The numbers that follow are not calculations or measurements: all are machine-learned estimates of what the specified method would give. Some random noise has been added.

Note on the first-neighbour pair formed by a single P atom replacing Al and the V_O defect in α-Al2O3: neutral complex binding energy with ML-predicted HSE06 is about 2.7 eV.
If ML-predicted HSE06 is used for the dopant-decorated vacancy Mg4V in germanium after capturing a single H interstitial, the resulting trapping energy (energy released when the neutral cluster binds one more neutral interstitial) is 2.6 eV.
Going by ML-predicted r2SCAN, the dopant segregation energy for Mg on the Si sublattice sitting between the Sc5Si3 (Mn5Si3 type) film and the SiGe(001) surface (remark: an idealized interface) should be -1.9 eV.
If you need the interfacial dopant segregation energy for an interstitial Zn atom at the interface of Si(110) with an overlayer of HfN (remark: an idealized interface), ML-predicted r2SCAN gives -1.6 eV.
For a complex of a substitutional Co atom and the Ni interstitial at nearest-neighbour separation in germanium, we find the ML-predicted HSE06 neutral complex binding energy to be about 1.6 eV.
The dopant segregation energy (best interface site relative to the semiconductor interior, negative if the interface is preferred) obtained with ML-predicted r2SCAN for one O atom in an interstitial position at the plane of contact between Y3Ge5 (AlB2 type with ordered vacancies) and Si(111) (remark: an idealized interface) is -1.60 eV.
Checked the ML-predicted HSE06 pair dissociation energy (energy needed to split the neutral pair into isolated neutral defects) for SiGe containing the Ni_Ge substitutional defect and one Mn atom in an interstitial position as nearest neighbours and got 2.0 eV.
Our ML-predicted HSE06 estimate of the defect-pair binding energy for the Ga_Ge substitutional defect and Fe at a site normally held by Si on neighbouring sites in SiGe (F-43m) (remark: all defects neutral) is 0.06 eV.
Within the ML-predicted r2SCAN approximation, the segregation energy per dopant atom for an interstitial Ru atom at the WSi2 (MoSi2 type)/Ge(110) interface (remark: an idealized interface) takes the value about -3.43 eV.
For the Ru_B substitutional defect in the first coordination shell of Zr on the B sublattice in bulk hexagonal BN, we find the ML-predicted HSE06 defect-pair binding energy (all species neutral, positive for attraction) to be 1.6 eV.
For Nb(110) on La2O3(0001) (A-type sesquioxide structure) with P at a dose of 5.3e14 cm^-2 between them (remark: this method failed a lab check: a work of adhesion's change between two substrates), we find the ML-predicted r2SCAN+rVV10 relaxed interfacial work of separation to be 1.6 J/m2.
Our ML-predicted HSE06 estimate of the binding energy of the added interstitial for B at an interstitial site bound to a vacancy with one Al on neighbouring lattice sites in Si (Fd-3m) (remark: all defects neutral) is 6.2 eV.
The pair binding strength (energy by which the neutral pair lies below its separate neutral constituents) that ML-predicted HSE06 assigns to one H atom in place of a host O atom immediately neighbouring a vacancy on the Ti sublattice in anatase TiO2 is 3.78 eV.
The segregation energy (dopant energy at the best interface site minus that inside the semiconductor) for substitutional Al on the Ge site at the Ge(111) face beneath a layer of Mo2B (relaxed from COD 1511240) (remark: an idealized interface), according to ML-predicted r2SCAN, is about -0.7 eV.
